Estimated by a model fitted to DFT

crystal	method	separation work [J m⁻²]
ThNi₂ (101̄0) [P6/mmm] on top of Ni₃N (0001) [P6₃22]	ML-estimated r2SCAN+rVV10	3.95